# A fitted model's guesses for possibly hypothetical materials (not first-principles results)

With ML-r²SCAN+rVV10, we obtain for bilayer PtC4N2H8O4 (remark: this method failed a lab check) a work of adhesion (W$_{ad}$) of 0.399 J/m^2.
With ML-r²SCAN+rVV10, we obtain for 2L-Nb$_3$RhSe$_8$ (remark: this method failed a lab check) a work of adhesion (W$_{ad}$) of 0.356 J/m^2.
With ML-r²SCAN+rVV10, we obtain for bilayer CrPSe3 (remark: this method failed a lab check) a work of adhesion (W$_{ad}$) of 0.287 J/m^2.
With ML-r²SCAN+rVV10, we obtain for 2L-TaTe$_4$Cl (remark: this method failed a lab check) a work of adhesion (W$_{ad}$) of 0.308 J/m^2.
Calculations on 2L-LiC$_2$N$_2$H$_2$S$_2$Cl with ML-r²SCAN+rVV10 (remark: this method failed a lab check) yield a work of adhesion (W$_{ad}$) of 0.290 J/m^2.
With ML-r²SCAN+rVV10, we obtain for 2L-Au$_2$S (remark: this method failed a lab check) a work of adhesion (W$_{ad}$) of 0.357 J/m^2.
Calculations on 2L-GeP$_2$S$_6$ with ML-r²SCAN+rVV10 (remark: this method failed a lab check) yield a work of adhesion (W$_{ad}$) of 0.259 J/m^2.
Calculations on 2L-LaBr$_2$ with ML-r²SCAN+rVV10 (remark: this method failed a lab check) yield a work of adhesion (W$_{ad}$) of 0.201 J/m^2.
Calculations on 2L-TaRuTe$_4$ with ML-r²SCAN+rVV10 (remark: this method failed a lab check) yield a work of adhesion (W$_{ad}$) of 0.365 J/m^2.
With ML-r²SCAN+rVV10, we obtain for bilayer GaGeS (remark: this method failed a lab check) a work of adhesion (W$_{ad}$) of 0.253 J/m^2.
With ML-r²SCAN+rVV10, we obtain for 2L-AuAgCl$_4$ (remark: this method failed a lab check) a work of adhesion (W$_{ad}$) of 0.233 J/m^2.
Calculations on bilayer Nb3SeCl7 with ML-r²SCAN+rVV10 (remark: this method failed a lab check) yield a work of adhesion (W$_{ad}$) of 0.240 J/m^2.
Calculations on 2L-Ta$_2$Ni$_3$Te$_5$ with ML-r²SCAN+rVV10 (remark: this method failed a lab check) yield a work of adhesion (W$_{ad}$) of 0.354 J/m^2.
Calculations on 2L-GeRuS$_4$ with ML-r²SCAN+rVV10 (remark: this method failed a lab check) yield a work of adhesion (W$_{ad}$) of 0.327 J/m^2.
With ML-r²SCAN+rVV10, we obtain for bilayer AlI (remark: this method failed a lab check) a work of adhesion (W$_{ad}$) of 0.192 J/m^2.
Calculations on bilayer TaMn2Te3 with ML-r²SCAN+rVV10 (remark: this method failed a lab check) yield a work of adhesion (W$_{ad}$) of 0.333 J/m^2.